Rough figures, taken from calculations and perturbed at random

wurtzite GaN, S on the N site beside Fe in place of one Ga atom | approximate HSE06 | +1/0 thermodynamic level below the CBM: 1.64 eV
polar orthorhombic HfO2 (Pca21), complex of N at an O site and Ta at a Hf site | approximate HSE06 | +3/+2 thermodynamic level below the CBM: 4.37 eV
cubic Y2O3, Ca on Y's site | approximate HSE06 | 0/-1 thermodynamic level below the CBM: 5.24 eV
4H-SiC, B on Si's site next to Cl on C's site | approximate HSE06 | +1/0 transition level relative to the CBM (downward): 1.01 eV